A vacant germanium site in BeGeP<sub>2</sub> (space group Pna2<sub>1</sub>) was studied in ML-hybrid DFT (HSE06) (remark: further charges may be stable), where its acceptor ionization energy (0/-) equals 1.38 eV.
Within ML-r2SCAN+rVV10, amorphous Zn50Ge27W14Sb9 oxide (remark: a learned potential made the glass) is found to have a ΔE<sub>form</sub> of -1.78 eV/atom.
A neutral vacant silver site in AgZn<sub>3</sub>InTeO<sub>4</sub> (space group P1) (Ag-rich) was studied in ML-r2SCAN+rVV10, where its defect formation energy equals 0.53 eV.
Cr<sub>2</sub>NiS (space group Cmcm) was studied in ML-r2SCAN+rVV10, where its predicted band gap equals 0.00 eV.